Surrogate-model predictions

Task: estimate the ML-r2SCAN+rVV10 result for trigonal HfTe2 (0001)/rhombohedral MoB2 (10-14).
Answer: work of separation (WoS) 0.75 J/m^2

Task: estimate the ML-r2SCAN+rVV10 result for cubic Co (100)/rhombohedral Pt3Te4 (0001).
Answer: work of separation (WoS) 1.81 J/m^2